Machine-learning estimates, not calculations

1. GaN(110) (F-43m) covered by NiB(010) (Cmcm): surrogate r2SCAN+rVV10 (remark: this method failed a lab check: work of separation) work of separation W_sep 1.53 J/m²
2. CrB-type YSi(111)–Sr(111) interface: surrogate r2SCAN+rVV10 (remark: this method has passed no lab check, and failed one on pairs that react) work of separation W_sep 1.16 J/m²
3. I4/mcm CoSn2(101) on Pmmn Cu3Al(001): surrogate r2SCAN+rVV10 work of separation W_sep 2.05 J/m²
4. SrCaGe(100) (Pnma) covered by Cu(100) (Fm-3m): surrogate r2SCAN+rVV10 (remark: this method failed a lab check: work of separation) work of separation W_sep 1.17 J/m²
5. InVO4(010) (Cmcm) covered by ScRh3(111) (Pm-3m): surrogate r2SCAN+rVV10 (remark: this method failed a lab check: work of separation) work of separation W_sep 2.06 J/m²
6. C2/m NbAs2(20-1) on C2/m MgMoO4(110): surrogate r2SCAN+rVV10 (remark: this method failed a lab check: work of separation) work of separation W_sep 0.41 J/m²
7. R-3m NaScO2(0001) on Fm-3m Be2C(111): surrogate r2SCAN+rVV10 work of separation W_sep 0.36 J/m²
8. RbDyO2(10-14) (R-3m) covered by Y2BiO2(103) (I4/mmm): surrogate r2SCAN+rVV10 (remark: this method failed a lab check: work of separation) work of separation W_sep 0.94 J/m²
9. ZnGeAs2(110) (I-42d) covered by CuInSe2(110) (I-42d): surrogate r2SCAN+rVV10 work of separation W_sep 1.33 J/m²
10. I41md NbP(001) on I41/a CaMoO4(001): surrogate r2SCAN+rVV10 (remark: this method failed a lab check: work of separation) work of separation W_sep 2.15 J/m²
11. LiTl(110) (Pm-3m) covered by Os(10-11) (P6_3/mmc): surrogate r2SCAN+rVV10 work of separation W_sep 2.99 J/m²
12. Mo5Si3(110) (I4/mcm) covered by Nb3S4(10-10) (P6_3/m): surrogate r2SCAN+rVV10 work of separation W_sep 1.97 J/m²
13. TiSi(110) (Pnma) covered by TiSe(10-10) (P6_3/mmc): surrogate r2SCAN+rVV10 work of separation W_sep 1.5 J/m²
14. YScO3(001) (Pnma) covered by NbC(100) (Fm-3m): surrogate r2SCAN+rVV10 (remark: this method failed a lab check: work of separation) work of separation W_sep 1.87 J/m²
15. Pt3Sn(111) on TaSi2(10−11) (C40 structure): surrogate r2SCAN+rVV10 (remark: this method has passed no lab check, and failed one on pairs that react) work of separation W_sep 3.47 J/m²
16. SrHfO3(010) (Pnma) covered by Co2FeAl(110) (Fm-3m): surrogate r2SCAN+rVV10 (remark: this method failed a lab check: work of separation) work of separation W_sep 1.29 J/m²